Estimated by a model fitted to DFT

[ML-predicted r2SCAN+rVV10] P4_2/mnm CoGa3(001) on a P-6m2 MoP(10-10) substrate: work of separation = 3 J/m²
[ML-predicted r2SCAN+rVV10] P6_3/mmc AuSn(0001) on a P6_3/mmc WB2(0001) substrate: work of separation = 3 J/m²
[ML-predicted r2SCAN+rVV10] P4/mmm MnPt(101) on a Fm-3m Ir2P(110) substrate: work of separation = 3.6 J/m²
[ML-predicted r2SCAN+rVV10] Pm-3m YZn(110) on Fm-3m LaMg3(110): work of separation = 1.8 J/m²